Surrogate-model predictions for possibly hypothetical materials (not first-principles results)

- Tb2Zr6Zn5Cu3Pd2 (I-42m): ML-r2SCAN hydrostatic bulk modulus 109 GPa
- Mn4HfPt5 (P4/mmm): ML-r2SCAN hydrostatic bulk modulus 187 GPa
- monoclinic Ba2CdBiAs (P2_1/m, No. 11): ML-r2SCAN+rVV10 hydrostatic bulk modulus 29 GPa
- tetragonal SrRuNiGe2 (I-4m2, No. 119): ML-r2SCAN hydrostatic bulk modulus 77 GPa
- tetragonal Be2SiSe4 (I-42m, No. 121): ML-r2SCAN hydrostatic bulk modulus 50 GPa
- orthorhombic CuBa3O6 (Cmmm, No. 65): ML-r2SCAN+U hydrostatic bulk modulus 81 GPa
- rhombohedral MgTiF6 (R-3, No. 148): ML-r2SCAN+U hydrostatic bulk modulus 18 GPa
- tetragonal Sr2PbO4 (I4/mmm, No. 139): ML-r2SCAN hydrostatic bulk modulus 106 GPa
- Ir4SiAs (P4/mmm): ML-r2SCAN hydrostatic bulk modulus 258 GPa
- CoV4O11 (Cm): ML-r2SCAN hydrostatic bulk modulus 51 GPa
- V8Sn2PSe2S3 (R-3): ML-r2SCAN hydrostatic bulk modulus 69 GPa
- tetragonal Si2Ir4SbGe3 (P-4m2, No. 115): ML-r2SCAN hydrostatic bulk modulus 184 GPa
- tetragonal La5IrPo4 (I4/m, No. 87): ML-r2SCAN+rVV10 hydrostatic bulk modulus 47 GPa
- orthorhombic Ca2Ir2In (Immm, No. 71): ML-r2SCAN hydrostatic bulk modulus 88 GPa
- Sc6N2Mn3 (I4/mmm): ML-r2SCAN hydrostatic bulk modulus 89 GPa
- orthorhombic Ir2Co3Pd9 (Cmcm, No. 63): ML-r2SCAN hydrostatic bulk modulus 199 GPa